Learned estimates of DFT results for known or invented materials:

ML-r²SCAN+rVV10 with HSE06 band edges gives the Ti(0001)/CaO(110) interface an electron barrier of 1.14 eV.
ML-r²SCAN+rVV10 gives the Hf–Ge antisite pair in HfGeS₃ (#62) (charge: 0) an energy to exchange two nearby atoms of 2.69 eV.
ML-DFT (r2SCAN) gives the (311) surface of ScTiAl4 (F-43m) a work function of 3.98 eV.
ML-r²SCAN+U predicts that Li₂MnHfO₄ (#119) has a shear modulus of 76 GPa.
ML-r²SCAN+U gives Sc₂Pd₂O₇ (#15) a shear modulus of 78 GPa.
ML-r²SCAN+rVV10 gives non-crystalline Ge₃₀As₃₂Se₃₈ (remark: a learned potential made the glass) a Young's modulus of 26.8 GPa.
ML-DFT (r2SCAN) gives Pt₅Ga₃ (#65) a formation energy of -0.57 eV/atom.
ML-hybrid DFT (HSE06) gives ScInS₃ (#62) an electronic permittivity of 5.72.
ML-DFT (r2SCAN) predicts that ZrZn₇Si₂₁P₂₈O₉ (-111) (#2) has an ionization potential of 5.46 eV.
ML-r²SCAN+U predicts that Rb₃Ni₂F₇ (#1) has a formation energy of -2.67 eV/atom.
ML-DFT (r2SCAN) predicts that SrSn3S4 (R3m) has a hole mass of 0.293 m_e.
ML-DFT (r2SCAN) predicts that Cu with Sb in solid solution (400 K) has a free energy of segregation to grain boundaries of -0.75 eV.